Output of a DFT surrogate for real and hypothetical materials (not first-principles results):

[ML-r2SCAN+rVV10] Cu27Hf3Y6Te12Se20 (C2/m): mean sound velocity vm = 2.14 km/s
[ML-r2SCAN+rVV10 and r2SCAN] ordered Mg0.5Cd0.5SiAg2Te4 (P1): maximum e31,f of a clamped film = 0.145 C/m2